Machine-learning estimates, not calculations

Formula; Case; Functional; Result
4H-SiC; complex of phosphorus in place of one silicon atom and interstitial sodium; surrogate HSE06; Fermi-level-dependent binding energy at the conduction band's bottom 0.29 eV
silicon-I; pair made of a substitutional vanadium atom and interstitial fluorine; ML-predicted hybrid DFT (HSE06); binding energy (positive if they attract) (Fermi level at mid-gap) 0.87 eV
α-Al2O3; Mg on Al's site next to S on O's site; ML-estimated HSE06; binding energy with the Fermi level at mid-gap 0.01 eV
rutile SnO2; Sr on Sn's site next to interstitial Na; surrogate HSE06; binding energy of the complex formed via Sr_Sn(-2) + Na_i(+1) → Sr_Sn–Na_i(-1) 1.11 eV